Surrogate-model predictions

Compound	Symmetry	System	Method	Result
InP	F-43m	Mo in interstitial configuration [+2], zinc-blende	estimated r2SCAN	migration enthalpy 1.16 eV
SnO2	P42/mnm	sulfur migration by the vacancy mechanism, rutile, on O's site, paired with a vacancy of O, charge 0	ML-HSE06	hopping barrier for long-range diffusion 3.25 eV
ZnSe	F-43m	Ti interstitial carrying total charge +2, zinc-blende	ML-predicted r2SCAN	diffusion barrier 1.24 eV
BAs	F-43m	La hopping via vacancies, zinc-blende, on B's site, paired with a vacancy of B, charge +1	ML-predicted HSE06	migration barrier 4.44 eV
HfO2	P21/c	Ru on interstitial sites carrying total charge +1, monoclinic	estimated r2SCAN	rate-limiting migration barrier 3.13 eV
Al2O3	R-3c	interstitial scandium diffusion, corundum, charge +1	estimated r2SCAN	migration barrier 2.67 eV
GaP	F-43m	substitutional N on the P sublattice diffusing with a P vacancy in charge state -2, zinc-blende	surrogate r2SCAN	rate-limiting migration barrier 2.7 eV
GaAs	F-43m	interstitial palladium diffusion, zinc-blende, charge +2	surrogate r2SCAN	migration barrier 0.55 eV